Values estimated by a neural network for possibly hypothetical materials (not first-principles results).

Calculations on ZrNbHgC (10-12) (space group P-3m1) with ML-DFT (r2SCAN) yield an E_vac − EF of 3.64 eV.
Calculations on the (11-3) surface of Sc2Zr3Ge4 (space group P21/c) with ML-DFT (r2SCAN) yield an E_vac − EF of 3.73 eV.